Approximate values: calculated results with some random noise added.

In the case of substitutional Te on the As or P site at the In₀.₅Ga₀.₅As/InP(001) heterointerface (1.43×10¹⁴ per cm²), the segregation energy from bulk InP from approximate DFT (r2SCAN) is about -0.10 eV.
Approximate hybrid DFT (HSE06) charge-state transition level (−1/0) referenced to the VBM for the complex formed by an O-site vacancy and an O-site vacancy (V_O–V_O) in monoclinic hafnium dioxide: about 4.9 eV.
[approximate DFT (r2SCAN)] The energy difference ΔE (In site in the bulk-like region of In₀.₂₅Ga₀.₇₅N minus main interfacial site) for substitutional Zn on the Ga or In site at the In₀.₂₅Ga₀.₇₅N/GaN(0001) heterointerface (2.85×10¹⁴ per cm²) is 0.1 eV.
The EF − Ev at the interface obtained with approximate r2SCAN+rVV10 with HSE06 band edges for P42/mnm IrO2(100) on Pnma CaSnO3(100) (remark: this method failed a lab check: a barrier's change between two metals on one substrate) is 3.51 eV.
The approximate r2SCAN+rVV10 with HSE06 band edges data give the barrier height for holes going from PbBi₂Te₄ to SnS for a bilayer with SnS on top of PbBi₂Te₄ (remark: this method failed a lab check: barrier for holes) as about -0.77 eV.
[approximate DFT (r2SCAN)] The change in the band-edge discontinuities (germanium minus Si₀.₂₅Ge₀.₇₅) for lead replacing germanium or silicon at the interface between the Ge layer and the Si₀.₂₅Ge₀.₇₅(001) substrate (1.59×10¹⁴ per cm²) (remark: the alloy is an ordered stand-in) is about 0.01 eV.
Q: What is the approximate DFT (r2SCAN) charge-state transition level (0/+4) referenced to the VBM for the complex formed by a substitutional S impurity at the O site and a substitutional Si impurity at the Hf site (S_O–Si_Hf) in monoclinic hafnium dioxide (No. 14) (remark: S_O–Si_Hf(+4) has rearranged away from the named sites; a level of S_O–Si_Hf may be missing)? A: 1.63 eV.
Approximate hybrid DFT (HSE06) charge-state transition level (0/+1) under the CBM for the complex formed by a substitutional Ga atom and the Fe interstitial (Ga_Si–Feᵢ) in diamond cubic silicon: 1.18 eV.
Approximate hybrid DFT (HSE06) | the complex formed by a substitutional C impurity at the O site and an O-site vacancy (C_O–V_O) in monoclinic hafnium dioxide (No. 14) (remark: at or just beyond a band edge in HSE06) | charge-state transition level (−3/−2) referenced to the VBM | about 6.50 eV
